To the reader: each result here is what a machine-learned model estimates the named functional would give, not a calculation or measurement. Some random noise has been added.

Evaluating the separation energy per unit area (after relaxation, impurity kept on the side that minimizes the energy) for Fe (110) on MgSiN2 (100) with 2/3 ML of nitrogen between them (remark: not checked against measurements) with ML-DFT-r2SCAN gives 1.7 J/m^2.
If you need the pair binding energy for neutral pair from neutral constituents (isolated defects minus complex) for the hafnium-scandium pair ($\mathrm{Hf_{Si}}$–$\mathrm{Sc_{Si}}$) in zinc blende Si$_{0.5}$Ge$_{0.5}$ (#216, chemically ordered alloy), ML-DFT-HSE06 gives 0.5 eV.
We report the ML-DFT-HSE06 interstitial binding energy (relative to the existing neutral cluster and a distant neutral interstitial, positive if bound) for a vacancy decorated with four Sn on adjacent substitutional sites in diamond-cubic Ge with the F_i defect attached as 1.4 eV.
Property: interfacial segregation energy; system: germanium on a host lattice site at the boundary between Si (111) and a film of Ta5Si3 (remark: an idealized interface); ML-DFT-r2SCAN value: 0.39 eV.
ML-DFT-r2SCAN puts the dopant segregation energy for the As_Si substitutional defect at the SiGe (100) face beneath a layer of NbSi2 (remark: an idealized interface) at about -1.16 eV.
In the case of an interstitial oxygen atom at the buried interface of Y5Sn3-covered Si (100) (remark: an idealized interface), the segregation energy (minimum dopant energy over interface sites minus its energy within the semiconductor) from ML-DFT-r2SCAN is about -0.7 eV.
If you need the incremental interstitial binding energy for an interstitial sulfur atom added to a vacancy with four Ga on neighbouring lattice sites in silicon (Si) (remark: all defects neutral), ML-DFT-HSE06 gives about 6.0 eV.
The ML-DFT-r2SCAN value of the dopant segregation energy for an extra tantalum atom between lattice sites at the interface between YGe (CrB type) and SiGe (100) (remark: an idealized interface) is about -2.0 eV.
The table lists the ML-DFT-r2SCAN best-site segregation energy (interface minus semiconductor interior) for the Yb/Ge (111) heterointerface hosting a single hydrogen interstitial (remark: an idealized interface) as about -1.75 eV.
The relaxed separation energy per unit area obtained with ML-DFT-r2SCAN for the Cd (0001)-on-CaO (110) interface carrying an amount of zirconium equivalent to 0.40 ML (remark: not checked against measurements) is about 1.8 J/m^2.
Within ML-DFT-r2SCAN, the relaxed work of adhesion for W (110)/MoSi2 (101) with 8.0 aluminum atoms per square nanometre between film and substrate (remark: not checked against measurements) comes to 2.96 J/m^2.
The ML-DFT-HSE06 value of the binding energy E_b (> 0 is attractive) for neutral defects for the Ru-Cl pair (Ruᵢ–Clᵢ) in zircon-type ZrSiO₄ is 4.5 eV.
